* Ta3Sb2B4 in Cmmm: ML-DFT-r2SCAN predicted band gap 0.00 eV
* Mo3CoP4 in I4/mmm: ML-r2SCAN+rVV10 predicted band gap 0.00 eV
* minrecordite CaZn(CO3)2, point defect Li_Zn: ML-DD-RSH-CAM (remark: further charges may be stable) (0/-) level relative to the valence band maximum 2.13 eV
* ordered In0.5Al0.5Sb in I-42d, point defect Ir_In: ML-DD-RSH-CAM (remark: further charges may be stable) (0/-) level relative to the valence band maximum 0.69 eV
* melt-quenched amorphous silicon lanthanum oxide (Si0.77La0.23O1.885): ML-DFT-r2SCAN (remark: a learned potential made the glass) predicted gap with tail states 4.52 eV
* Y6GeWO13 in R-3: ML-r2SCAN+rVV10 conduction-band effective mass 8.8 m_e
* RbGaBP2O8(OH) in P21/c: ML-DFT-HSE06 predicted band gap 6.96 eV
* MnNb2S4 in P-3m1: ML-r2SCAN+rVV10 ωp 2.19 eV
* P in Al at 650 K: ML-DFT-r2SCAN free energy of grain boundary segregation -0.58 eV
* ZrMo2(110) deposited on InVO4(010): ML-r2SCAN+rVV10 (remark: this method failed a lab check) work of separation per unit area 3.36 J m⁻²
* Hf2Ti4N5 in C2/m: ML-DFT-r2SCAN direction-averaged coefficient of linear thermal expansion (CLTE) at 300 K 6.5 ppm/K
* Fm-3m BaF2(111) on Pmc21 AlGaN2(100) [wurtzite (11-20)]: ML-r2SCAN+rVV10 (remark: this method failed a lab check) work of separation per unit area 1.37 J m⁻²
* AgPt2S4 in P2/m, (001) surface: ML-DFT-r2SCAN ionisation energy 4.70 eV
* GaPSe3S in P1, at 300 K: ML-r2SCAN+rVV10 κ_lat without phonon-isotope scattering 4.4 W/m-K
* ordered VSe0.9375S0.0625 in Fmm2, (100)-oriented surface: ML-DFT-r2SCAN surface energy per unit area 0.85 J m⁻²
* In0.1875Ga0.8125As0.25Sb0.75/InAs heterostructure on Al0.125Ga0.875Sb(001): ML-HSE06+SOC (remark: this method failed a lab check) Ec(InAs) - Ec(In0.1875Ga0.8125As0.25Sb0.75) -0.54 eV